At the ML-r²SCAN level, AsSZr2 [R3m, no. 160] shows a permittivity at 633 nm (ε1) of -4.

According to ML-HSE06, CaSc2O4 (calcium scandium oxide) [Cmc21, no. 36] has a magnetic moment of 0.00 μB per atom.

At the ML-r²SCAN level, GaInO6Zn3 [R3m, no. 160] shows an electron polaron binding of 66 meV.

At the ML-r²SCAN level, B6BaCa2O18Ti3 [P4/mmm, no. 123] shows an isochoric specific heat at 298 K of 0.65 J/(g K).